ML estimates for materials that may not exist (not first-principles results)

ML-r2SCAN predicts that dilute-limit Sn incorporation in face-centered cubic Zn has a dissolution energy from the elemental solute of 0.8 eV.
ML-r2SCAN predicts that dilute-limit Sn incorporation in Al in P6₃/mmc, no. 194 has a dissolution energy from the elemental solute of 1.1 eV.
ML-r2SCAN predicts that dilute-limit Ge incorporation in Ta in P6/mmm, no. 191 has a dissolution energy from the elemental solute of -0.8 eV.
ML-r2SCAN predicts that dilute-limit S incorporation in body-centered cubic Ge in Im-3m, no. 229 has a dissolution energy from the elemental solute of 0.2 eV.
ML-r2SCAN gives a dilute In solute in Pd in Fm-3m a dissolution energy from the elemental solute of -2.0 eV.
ML-r2SCAN gives dilute-limit Ag incorporation in body-centered cubic Mo a dissolution energy from the elemental solute of 2.0 eV.
ML-r2SCAN predicts that dilute-limit Mn incorporation in Sn in Fd-3m, no. 227 has a dissolution energy from the elemental solute of 1.2 eV.
ML-r2SCAN gives dilute-limit Ti incorporation in W in Pm-3n, no. 223 a dissolution energy from the elemental solute of -0.4 eV.